crystal; symmetry; system; theory; remark; (+/0) CTL above the VBM [eV]
BeAl2O4; Pmma, #51; F_O; ML-r2SCAN with HSE06 band edges; further charges may be stable; 7.03